Surrogate-model predictions

When cubic TiRe(100) on top of hexagonal Ti₂GaN(0001) is calculated with ML-r2SCAN+rVV10, the work per unit area to separate the interface into two free surfaces is 5.59 J/m2. We ran ML-r2SCAN+rVV10 on trigonal MgBe₂N₂(0001) on top of cubic Sr₃BiN(110) and found that its work per unit area to separate the interface into two free surfaces is 0.49 J/m2. When cubic LaSe(100) on top of cubic NdTe(100) is calculated with ML-r2SCAN+rVV10, the work per unit area to separate the interface into two free surfaces is 1.3 J/m2. We ran ML-r2SCAN+rVV10 on orthorhombic Sr₂Ta₂O₇(010) on top of cubic Cu₃TaTe₄(100) and found that its work per unit area to separate the interface into two free surfaces is 0.54 J/m2. We ran ML-r2SCAN+rVV10 on cubic VIr₃(110) on top of hexagonal AuSn(0001) and found that its work per unit area to separate the interface into two free surfaces is 3.53 J/m2. When tetragonal SrHCl(001) on top of tetragonal BaMoO₄(001) is calculated with ML-r2SCAN+rVV10, the work per unit area to separate the interface into two free surfaces is 0.65 J/m2. We ran ML-r2SCAN+rVV10 on orthorhombic ThS₂(100) on top of orthorhombic Rh₂S₃(100) and found that its work per unit area to separate the interface into two free surfaces is 0.68 J/m2. We ran ML-r2SCAN+rVV10 on orthorhombic RbO(001) on top of tetragonal Ba₂ZnN₂(001) and found that its work per unit area to separate the interface into two free surfaces is 0.38 J/m2.